OsInGaAl (Cm), (001) surface / ML-r2SCAN+rVV10 / ionization energy 4.46 eV
Bi(0001) on ZnAl2O4(001) (spinel structure) / ML-r2SCAN+rVV10 with HSE06 band edges / electron barrier 2.68 eV
CsNa3Zn2H4O2 (P1) / ML-DFT (r2SCAN) / predicted band gap 3.25 eV
Ti3Nb2Rh3 (Immm) / ML-DFT (r2SCAN) / formation energy -0.56 eV per atom